# A fitted model's guesses for real and hypothetical materials

According to ML-r2SCAN, Rh₄MgSr₃ in P4/mmm has an imaginary part of the interband dielectric function at 0.5 eV of 50.
According to ML-r2SCAN, AuAg₄Ga₇In₂₁Li₃ in C2/m has an imaginary part of the interband dielectric function at 0.5 eV of 185.
According to ML-r2SCAN, Sc₂ZrSBi in P4/mmm has an imaginary part of the interband dielectric function at 0.5 eV of 45.2.
At the ML-r2SCAN level, Ag₂PdSc₄Se in R-3m shows an imaginary part of the interband dielectric function at 0.5 eV of 74.
At the ML-r2SCAN level, ZnIr₃Sr₃ in Cmcm shows an imaginary part of the interband dielectric function at 0.5 eV of 35.2.
At the ML-r2SCAN level, Al₆Ta₁₀N in P-31m shows an imaginary part of the interband dielectric function at 0.5 eV of 57.
According to ML-r2SCAN, Ag₂BeMg₃Sb₁₈ in C2 has an imaginary part of the interband dielectric function at 0.5 eV of 38.1.
According to ML-r2SCAN, Ca2Zn6Mg in P-3m1 has an imaginary part of the interband dielectric function at 0.5 eV of 120.
According to ML-r2SCAN, Ni₉Fe₃Y₂Sb₈ in P312 has an imaginary part of the interband dielectric function at 0.5 eV of 60.
According to ML-r2SCAN, Ag₅Pd₂Ba₄ in P2/m has an imaginary part of the interband dielectric function at 0.5 eV of 34.1.
According to ML-r2SCAN, Pd₄BiV₅Se₉ in C2/m has an imaginary part of the interband dielectric function at 0.5 eV of 30.1.
At the ML-r2SCAN level, Am2BiZnO6 in P-1 shows an imaginary part of the interband dielectric function at 0.5 eV of 8.9.